Q: What does ML-r²SCAN give for SnHfS4 [P3c1]?
A: The highest longitudinal piezoelectric coefficient g is 54 mV m/N.